Compound; Space group; Case; Method; Remark; Result
Ti2TaSn2Rh2; R-3m; -; ML-r²SCAN; -; predicted Eg 0.00 eV
interface of Si0.0625Ge0.9375 with Si, pseudomorphic on Ge0.96875Sn0.03125(001); -; -; ML-HSE06 + spin-orbit coupling; this method failed a lab check; barrier height for holes going from Si0.0625Ge0.9375 to Si 0.46 eV
LuN(100) (Fm-3m)/CdGeAs2(100) (I-42d) heterointerface; -; -; ML-r2SCAN+rVV10 with HSE06 band edges; -; barrier height for holes going from LuN to CdGeAs2 -0.53 eV
V2Mn4Fe8P4Sr5; Cmmm; (100) surface; ML-r²SCAN; -; electron work function 2.83 eV